ML estimates for materials that may not exist

With ML-PBEsol, we obtain for LiTe5 (space group Cmcm) a resistivity at 300 K of 35 μΩ cm. With ML-PBEsol, we obtain for Y2MnAg (space group P4/mmm) a resistivity at 300 K of 34 μΩ cm. Calculations on Ga3 Mo1 (space group No. 194) with ML-PBEsol + SOC yield a resistivity at 300 K of 37 μΩ cm. With ML-PBEsol, we obtain for Cr1 Ga2 V1 (space group No. 31) a resistivity at 300 K of 80 μΩ cm. With ML-r²SCAN, we obtain for Al1 Mn4 N2 (space group No. 63) a resistivity at 300 K of 68 μΩ cm. With ML-PBEsol, we obtain for La2Ni12P7 (space group P-6) a resistivity at 300 K of 125 μΩ cm. With ML-r²SCAN, we obtain for Ge3 Pt1 Sr1 (space group No. 107) a resistivity at 300 K of 21 μΩ cm. Calculations on La1 Sn1 Zn1 (space group No. 194) with ML-r²SCAN yield a resistivity at 300 K of 51 μΩ cm. Calculations on Al3 Co8 Pt1 Zr4 (space group No. 119) with ML-PBEsol yield a resistivity at 300 K of 28 μΩ cm. With ML-r²SCAN, we obtain for N1 Sc6 (space group No. 8) a resistivity at 300 K of 142 μΩ cm. Calculations on In1 Pt5 Si1 (space group No. 123) with ML-r²SCAN yield a resistivity at 300 K of 15 μΩ cm. Calculations on Fe3 Ni3 Pd2 (space group No. 47) with ML-PBEsol yield a resistivity at 300 K of 3.0 μΩ cm. With ML-r²SCAN, we obtain for Au5 Rh1 Ru3 V9 Y5 (space group No. 82) a resistivity at 300 K of 146 μΩ cm. Calculations on Gd3 O1 Sb1 (space group No. 221) with ML-PBEsol yield a resistivity at 300 K of 66 μΩ cm. With ML-r²SCAN, we obtain for Ba1 Co1 Si1 (space group No. 129) a resistivity at 300 K of 29 μΩ cm. Calculations on N1 O2 Ti2 (space group No. 166) with ML-PBEsol yield a resistivity at 300 K of 58 μΩ cm. With ML-r²SCAN, we obtain for Bi6 S8 Sb1 (space group No. 225) a resistivity at 300 K of 138 μΩ cm. With ML-PBEsol, we obtain for Ag1 Sb2 Ti6 (space group No. 189) a resistivity at 300 K of 83 μΩ cm. Calculations on CoCu4Ga (space group P63mc) with ML-PBEsol yield a resistivity at 300 K of 17 μΩ cm. With ML-r²SCAN, we obtain for Cu2 Y1 (space group No. 227) a resistivity at 300 K of 28 μΩ cm. Calculations on HfFe4Al8 (space group I4/mmm) with ML-PBEsol yield a resistivity at 300 K of 25 μΩ cm. Calculations on Ca2PtBi (space group P4/mmm) with ML-r²SCAN yield a resistivity at 300 K of 21 μΩ cm. With ML-r²SCAN, we obtain for Ge2 Mo3 Nb3 Si1 (space group No. 189) a resistivity at 300 K of 116 μΩ cm. With ML-PBEsol + SOC, we obtain for As1 O1 Rh1 Y1 (space group No. 129) a resistivity at 300 K of 49 μΩ cm. With ML-PBEsol, we obtain for Mg4Cu4Sn3Ge (space group P-43m) a resistivity at 300 K of 8 μΩ cm. With ML-PBEsol, we obtain for Ti8PtSn2 (space group C2/m) a resistivity at 300 K of 191 μΩ cm. With ML-r²SCAN, we obtain for B3 Co17 Sm4 (space group No. 65) a resistivity at 300 K of 62 μΩ cm. Calculations on La4SbS3 (space group P63/mmc) with ML-r²SCAN yield a resistivity at 300 K of 50 μΩ cm. With ML-r²SCAN, we obtain for Sb4NpAs5 (space group R3m) a resistivity at 300 K of 96 μΩ cm. With ML-r²SCAN, we obtain for N1 Sb1 Th1 (space group No. 12) a resistivity at 300 K of 43 μΩ cm. With ML-r²SCAN, we obtain for Al1 Cu1 Sn2 (space group No. 5) a resistivity at 300 K of 16 μΩ cm. Calculations on Gd2Zn2Ge (space group Cmmm) with ML-r²SCAN yield a resistivity at 300 K of 51 μΩ cm.